Estimated by a model fitted to DFT

## HfO2 (Pca21), one K atom in an interstitial position paired with substitutional F on the O site at nearest-neighbour distance
ML-HSE06 results
binding energy of the 0 complex: 0.64 eV